Surrogate-model predictions

Formula  Symmetry  System  Functional  Remark  Result
Hf0.5Zr0.5O2 in hafnia's polar orthorhombic form, with Hf and Zr in alternate (001) planes  -  Sr on Hf's site next to interstitial C  ML-estimated HSE06  -  binding energy (positive if they attract) (Sr_Hf(-1) + C_i(+4) → Sr_Hf–C_i(+3)) 1.21 eV
bixbyite Sc2O3  -  K_i-Na_i pair  surrogate HSE06  -  complex binding energy for total charge +2 -0.11 eV
bulk 2H-MoS2  -  nearest-neighbour pair of P substituting for S and interstitial Fe  estimated HSE06  -  equilibrium binding energy at mid-gap 0.91 eV
WSe2  -  0 state of the Mo interstitial, bulk 2H  surrogate r2SCAN  -  hopping barrier for long-range diffusion 1.51 eV
wurtzite ZnO  -  Cu substituting for Zn as a nearest neighbour of P at a site normally held by O  ML-predicted HSE06  shallow levels aren't counted  transition level above valence band (+4/+3) 0.09 eV
wurtzite GaN  -  nearest-neighbor pair of a F atom at an interstitial site and a Ti_Ga substitution  surrogate HSE06  shallow levels aren't counted  transition level below conduction band (+2/+1) 2.97 eV
diamond cubic Si  Fd-3m  Co_i defect and interstitial Li side by side  estimated HSE06  -  pair binding energy for a Fermi level at the conduction band's bottom 0.27 eV
C-type Y2O3  -  Ge on the Y site beside Ga in place of one O atom  ML-predicted HSE06  -  energy lowering upon pairing, Ga_O(0) + Ge_Y(-1) → Ga_O–Ge_Y(-1) 2.18 eV
bixbyite In2O3  -  Na at an interstitial site adjacent to the Cl interstitial  estimated HSE06  -  binding energy of the pair in charge state +2 -0.12 eV
α-Al2O3  -  C_i-Cu_i complex  surrogate HSE06  -  energy lowering upon pairing, C_i(+1) + Cu_i(+1) → C_i–Cu_i(+2) 0.29 eV
wurtzite AlN  -  Y on Al's site next to interstitial O  estimated HSE06  -  binding energy for all-neutral constituents 0.57 eV
4H-SiC  -  complex of a single B atom replacing Si and S on the Si sublattice at nearest-neighbour separation  estimated HSE06  -  binding energy (positive if they attract) (between neutral defects) 2.77 eV
polar orthorhombic HfO2  -  single I atom replacing O in the first coordination shell of a single Na atom replacing Hf  ML-HSE06  -  energy gain upon I_O(-1) + Na_Hf(-3) → I_O–Na_Hf(-4) 0.65 eV
zinc-blende CdTe  -  Cd-site Ti with an adjacent Cd vacancy [0]  surrogate r2SCAN  -  migration barrier 1.5 eV
bulk hexagonal BN  -  Zr on the B site beside Sb at a B site  ML-estimated HSE06  -  binding energy (positive if they attract) (Sb_B(0) + Zr_B(-1) → Sb_B–Zr_B(-1)) 1.32 eV
CuAu-I ordered InGaAs2  P-4m2  single Cd atom replacing In as a nearest neighbour of one Na atom in place of a host Ga atom, an ordered alloy  estimated HSE06  shallow levels aren't counted  transition level above valence band (-2/-3) 0.63 eV
rutile SnO2  -  Ni_i defect adjacent to the Nb-on-Sn substitution  surrogate HSE06  shallow levels aren't counted  CBM-referenced depth of ε(+2/+1) 0.79 eV
rock-salt ZrN  -  vacancy-assisted In on N sites (with V_N)  surrogate r2SCAN  -  migration barrier 3.89 eV
crystalline InGaZnO4, with Ga and Zn ordered in rows  -  substitutional Ga on the Zn site next to a single Mg atom replacing Ga  estimated HSE06  -  pair binding energy at total charge 0 0.42 eV
rutile GeO2  P42/mnm  Ca_Ge substitution next to substitutional Sc on the Ge sublattice  surrogate HSE06  shallow levels aren't counted  -1/-2 level relative to the VBM 1.55 eV
SiGe, ordered as zinc blende (the real alloy is random)  -  V_Si defect next to a single O atom replacing Si  estimated HSE06  -  binding energy associated with O_Si(0) + v_Si(-2) → O_Si–v_Si(-2) 1.21 eV
monoclinic Ga2O3  -  nearest-neighbour configuration of a single Fe atom replacing Ga and substitutional Te on the O site  ML-HSE06  -  stabilization energy of the pair in Fe_Ga(0) + Te_O(+1) → Fe_Ga–Te_O(+1) 0.54 eV
zinc-blende InP  -  Pt on interstitial sites [+2]  ML-predicted r2SCAN  -  rate-limiting migration barrier 1.05 eV
monoclinic ZrO2  P21/c  Mg at a Zr site paired with an extra, interstitial Cl atom  ML-predicted HSE06  shallow levels aren't counted  transition level above valence band (+1/-1) 1.32 eV
anatase TiO2  I41/amd  In on Ti's site next to In on Ti's site  ML-predicted HSE06  -  binding energy (attraction positive) for In_Ti(0) + In_Ti(+1) → In_Ti–In_Ti(+1) 0.5 eV
zinc-blende GaAs  -  Zr on the Ga sublattice in the first coordination shell of As substituting for Ga  estimated HSE06  -  fixed-charge binding energy for As_Ga(0) + Zr_Ga(+1) → As_Ga–Zr_Ga(+1) 0.24 eV
rhombohedral LaAlO3  -  C_Al-F_O pair  estimated HSE06  -  association energy for C_Al(+1) + F_O(+1) → C_Al–F_O(+2) 0.53 eV
hexagonal La2O3  -  one F atom in place of a host O atom as a nearest neighbour of Cr at an interstitial site  ML-estimated HSE06  -  binding energy (positive if they attract) (Fermi level at the conduction band's bottom) 0.65 eV
ceria (CeO2)  Fm-3m  W on Ce's site next to W on Ce's site  ML-HSE06  -  complex binding energy, W_Ce(+1) + W_Ce(+1) → W_Ce–W_Ce(+2) 0.51 eV
cubic BAs  -  W_B substitution next to a Mn_i interstitial  ML-predicted HSE06  -  binding energy for W_B(+1) + Mn_i(0) → W_B–Mn_i(+1) 0.75 eV
SnO  -  Fe on interstitial sites carrying total charge +2, tetragonal  ML-HSE06  -  energy barrier for diffusion (excluding formation) 0.64 eV
tetragonal SrTiO3  -  Hf on Sr's site next to Zr on Ti's site  estimated HSE06  -  binding energy when E_F lies at the host's own trapped hole's level -0.03 eV